Mo(110) on TaSi2(10−11) (C40 structure)
functional: ML-r2SCAN+rVV10
remark: this method failed a lab check
reversible work per unit area to separate the interface into two free surfaces: 4.32 J/m^2

Cr (110) on a β-NaFeO2-structured LiGaO2 (010) substrate
functional: ML-r2SCAN+rVV10
remark: this method failed a lab check
reversible work per unit area to separate the interface into two free surfaces: 2.20 J/m^2

CuPd(110) on LaPO4(010) (monazite structure)
functional: ML-r2SCAN+rVV10
remark: this method failed a lab check
reversible work per unit area to separate the interface into two free surfaces: 0.69 J/m^2

Bi (0001) on a tugarinovite-structured WO2 (111) substrate
functional: ML-r2SCAN+rVV10
remark: this method failed a lab check
reversible work per unit area to separate the interface into two free surfaces: 0.63 J/m^2

Ti (0001) on a B-terminated aluminium diboride-structured AlB2 (0001) substrate
functional: ML-r2SCAN+rVV10
remark: this method failed a lab check
reversible work per unit area to separate the interface into two free surfaces: 5.97 J/m^2

CuPd (110) on a thortveitite-structured Sc2Si2O7 (110) substrate
functional: ML-r2SCAN+rVV10
remark: this method failed a lab check
reversible work per unit area to separate the interface into two free surfaces: 0.90 J/m^2

TiN(001) on VN(110) (rock salt structure)
functional: ML-r2SCAN+rVV10
remark: this method failed a lab check
reversible work per unit area to separate the interface into two free surfaces: 2.51 J/m^2

Cd (0001) on a tugarinovite-structured WO2 (100) substrate
functional: ML-r2SCAN+rVV10
remark: this method failed a lab check
reversible work per unit area to separate the interface into two free surfaces: 0.89 J/m^2

Fe (110) on a fluorite-structured BaF2 (111) substrate
functional: ML-r2SCAN+rVV10
remark: this method failed a lab check
reversible work per unit area to separate the interface into two free surfaces: 0.64 J/m^2

K(110) on NiSi(011) (MnP structure)
functional: ML-r2SCAN+rVV10
remark: this method failed a lab check
reversible work per unit area to separate the interface into two free surfaces: 1.35 J/m^2

CuZn (110) on a Ti-terminated 312 MAX-structured Ti3AlC2 (0001) substrate
functional: ML-r2SCAN+rVV10
remark: this method failed a lab check
reversible work per unit area to separate the interface into two free surfaces: 3.99 J/m^2

Zn(0001) on LiYF4(112) (scheelite structure)
functional: ML-r2SCAN+rVV10
remark: this method failed a lab check
reversible work per unit area to separate the interface into two free surfaces: 0.31 J/m^2